These calculated values have been blurred a little, so none is exact

| compound | symmetry | system | method | remark | result |
|---|---|---|---|---|---|
| monoclinic ZrO2 | P21/c | C substituting for O as a nearest neighbour of a vacancy on the O sublattice | approximate HSE06 | - | 0/-1 level, VBM-referenced 4.3 eV |
| orthorhombic Si2N2O | - | diffusing Pd interstitials, q = 0 | approximate HSE06 | - | energy barrier for diffusion (excluding formation) (along [0 0 1]) 0.51 eV |
| bixbyite Sc2O3 | - | Si on the Sc site beside Mg in place of one Sc atom | approximate HSE06 | - | charge-conserving binding energy for Mg_Sc(0) + Si_Sc(+1) → Mg_Sc–Si_Sc(+1) 0.61 eV |
| anatase TiO2 | - | nearest-neighbour pair of one N atom in place of a host O atom and a single N atom replacing O | approximate HSE06 | a level of N_O–N_O may be missing | thermodynamic +4/+2 level above the valence band 2.97 eV |
| monoclinic HfO2 | P21/c | vacancy of O next to a vacancy of O | approximate HSE06 | - | ε(+4/+3) measured down from the conduction band edge 3.08 eV |
| cubic BN | - | substitutional Mg on the B site as a nearest neighbour of one Be atom in place of a host B atom | approximate HSE06 | - | binding energy (positive if they attract) (Be_B(-1) + Mg_B(-1) → Be_B–Mg_B(-2)) -0.9 eV |
| β-Ga2O3 | - | Zr on Ga's site next to interstitial O | approximate HSE06 | - | binding energy of the neutral pair 1.99 eV |
| 4H-SiC | - | S_C substitution paired with an O_i interstitial | approximate HSE06 | at or just beyond a band edge in HSE06 | 0/-1 transition level relative to the CBM (downward) -0.09 eV |
| β-Si3N4 | P63/m | Ge on Si's site next to Hf on Si's site | approximate HSE06 | - | neutral binding energy -0.27 eV |
| fluorite CaF2 | - | complex of interstitial H and an interstitial H atom at nearest-neighbour separation | approximate HSE06 | - | binding energy evaluated at the conduction band's bottom -0.08 eV |
| wurtzite GaN | - | As substituting for N as a nearest neighbour of Li substituting for Ga | approximate HSE06 | As_N–Li_Ga can rearrange into a lower defect | thermodynamic charge transition level (0/-1) from the valence band 1.03 eV |
| B3 AlAs | - | substitutional O on the As site in the first coordination shell of a vacant Al site | approximate HSE06 | - | +1/0 level relative to the VBM 0.47 eV |
| diamond cubic Si | Fd-3m | nearest-neighbour pair of Te substituting for Si and Pt on the Si sublattice | approximate HSE06 | - | energy released by the reaction Pt_Si(-1) + Te_Si(+1) → Pt_Si–Te_Si(0) 1.65 eV |
| hexagonal La2O3 | P-3m1 | N on O's site next to N on O's site | approximate HSE06 | a level of N_O–N_O may be missing | location of ε(+2/-2) above the valence band edge 2.87 eV |
| α-Al2O3 | - | 1NN complex of substitutional Cl on the O site with a single O interstitial | approximate HSE06 | - | E_B (neutral) 4.1 eV |
| zinc-blende GaSb | - | vacancy of Ga next to interstitial H | approximate HSE06 | - | stabilization energy of the pair in v_Ga(-2) + H_i(+1) → v_Ga–H_i(-1) 0.95 eV |